All results below come from a machine-learned surrogate that estimates what the named method would give; none is a calculation or measurement. Some random noise has been added.

The estimated HSE06 value of the association energy (energy released on pairing, with all species neutral) for an extra Cu atom between lattice sites as a nearest neighbour of W at a site normally held by Si in SiGe, ordered as zinc blende (the real alloy is random) is about 1.55 eV.
Estimated pairing energy (isolated neutral defects minus neutral pair, positive if bound) for SiGe, ordered as zinc blende (the real alloy is random) containing the Ta_i defect and Cr substituting for Si as nearest neighbours (estimated HSE06): about 2.3 eV.
At the estimated HSE06 level, the trapping energy (energy released when the neutral cluster binds one more neutral interstitial) for a complex of one vacancy and four As on adjoining lattice sites in Si with the Cr_i defect attached is 0.96 eV.
Using estimated HSE06, we find that the interstitial trapping energy (energy before capture minus energy after, neutral charge states throughout) for a complex of one vacancy and four In on adjoining lattice sites in Si with an extra Cr atom between lattice sites attached is 1.36 eV.
For a single Mn interstitial bound to the dopant-decorated vacancy Te4V in silicon (remark: all defects neutral), estimated HSE06 gives the stepwise interstitial binding energy as about 0.49 eV.
